These calculated values have been blurred a little, so none is exact

The Ba_Hf-V_O pair in monoclinic HfO2 was studied in approximate HSE06, where its 0/-1 level, VBM-referenced equals 4.64 eV. A complex of a Fe_Ga substitution and a vacant Ga site in wurtzite GaN was studied in approximate HSE06, where its -1/-2 level relative to the VBM equals 1.66 eV. Within approximate HSE06, a nearest-neighbor pair of a C_O substitution and C replacing an O atom in HfZrO4 in Pc (an ordered alloy) (remark: a level of C_O–C_O may be missing) is found to have a -2/-4 thermodynamic level (from VBM) of 5.26 eV. Within approximate HSE06, a vacancy on the S site in zinc-blende ZnS is found to have a thermodynamic charge transition level (+2/0) from the valence band of 1.31 eV. The V_Si defect and the Al-on-Si substitution on neighbouring sites in 3C-SiC was studied in approximate HSE06 (remark: Al_Si–v_Si(+1) can rearrange into a lower defect; Al_Si–v_Si(0) can rearrange into a lower defect; Al_Si–v_Si can rearrange into a lower defect), where its thermodynamic +1/0 level above the valence band equals 0.24 eV. Within approximate HSE06, a nearest-neighbor pair of a vacant N site and a F_O substitution in Si2N2O in Cmc21 (remark: F_O–v_N can rearrange into a lower defect) is found to have a ε(-1/-2) − E_V of 4.66 eV. Within approximate HSE06, P in place of one In atom paired with a vacancy on the In site in zinc-blende InP in F-43m (remark: P_In–v_In can rearrange into a lower defect) is found to have a transition level above valence band (0/-1) of 0.34 eV. A complex of N substituting for Si and Ge on the Si sublattice at nearest-neighbour separation in silicon was studied in approximate HSE06, where its thermodynamic charge transition level (0/-1) from the valence band equals 0.72 eV. Interstitial F in bixbyite In2O3 in Ia-3 was studied in approximate HSE06 (remark: F_i(+1) can rearrange into a lower defect; F_i can rearrange into a lower defect), where its transition level above valence band (+1/0) equals 0.36 eV. A nearest-neighbor pair of an extra, interstitial H atom and substitutional Si on the Ga sublattice in zinc-blende GaP in F-43m was studied in approximate HSE06, where its +2/0 thermodynamic level (from VBM) equals 1.03 eV. Within approximate HSE06, a nearest-neighbor pair of Sb on the Sn site and substitutional Ga on the Sn sublattice in rutile SnO2 is found to have a thermodynamic charge transition level (+2/+1) from the valence band of -0.12 eV. Be on B's site next to C on As's site in cubic BAs was studied in approximate HSE06, where its (-1/-2) level measured from the valence band maximum equals 0.65 eV. Within approximate HSE06, the nearest-neighbour pair of the Ge_Al substitutional defect and the F_O substitutional defect in α-Al2O3 is found to have a thermodynamic +2/0 level above the valence band of 4.45 eV. Within approximate HSE06, the Ga_Ge-N_O complex in rutile GeO2 (remark: Ga_Ge–N_O(+3) has rearranged away from the named sites) is found to have a thermodynamic +3/-1 level above the valence band of 1.38 eV. The nearest-neighbour pair of the Zn vacancy and one F atom in place of a host O atom in wurtzite ZnO was studied in approximate HSE06, where its transition level above valence band (0/-1) equals 0.83 eV. A single Ge vacancy with substitutional As on the Si site as its nearest neighbour in zinc-blende SiGe in F-43m (an ordered alloy) was studied in approximate HSE06 (remark: As_Si–v_Ge(-1) can rearrange into a lower defect; As_Si–v_Ge(-2) can rearrange into a lower defect), where its ε(-1/-2) − E_V equals 0.9 eV. Within approximate HSE06, aluminum on the zinc site in zinc-blende ZnTe (remark: at or just beyond a band edge in HSE06) is found to have a location of ε(+1/-1) above the valence band edge of 2.15 eV. Within approximate HSE06, the Ta_Zr substitutional defect paired with the La-on-Zr substitution at nearest-neighbour distance in monoclinic ZrO2 (remark: the host may rearrange around La_Zr–Ta_Zr(+2)) is found to have a location of ε(+2/+1) above the valence band edge of -0.18 eV. An aluminum vacancy in rhombohedral LaAlO3 was studied in approximate HSE06 (remark: the host may rearrange around v_Al(+2); the host may rearrange around v_Al(+1); a lower state of v_Al(+2) may be missing), where its thermodynamic +2/+1 level above the valence band equals 0.55 eV. Within approximate HSE06, P at a Se site next to Re replacing a W atom in 2H-WSe2 in P63/mmc (remark: at or just beyond a band edge in HSE06) is found to have a ε(0/-1) referenced to the valence band edge of 1.7 eV.